Surrogate-model predictions

| Formula | Symmetry | Case | Method | Result |
|---|---|---|---|---|
| HfO2 | Pca21 | Ba on Hf's site next to Sr on Hf's site | ML-DFT-HSE06 | binding energy of the complex (positive means attraction) for neutral defects 1.16 eV |
| 4H-SiC | P63mc | Ba on Si's site next to Si on C's site | ML-estimated DFT-HSE06 | binding energy of the complex (positive means attraction) for EF at the CBM 0.07 eV |
| monoclinic ZrO2 | P21/c | Sc on Zr's site next to interstitial Ni | surrogate DFT-HSE06 | binding energy of the complex (positive means attraction) for Sc_Zr^{-1} + Ni_i^{+3} → (Sc_Zr–Ni_i)^{+2} 1.05 eV |
| c-silicon | - | complex of the sodium interstitial and the cobalt interstitial | estimated DFT-HSE06 | binding energy of the complex (positive means attraction) for Co_i^{+1} + Na_i^{+1} → (Co_i–Na_i)^{+2} -0.28 eV |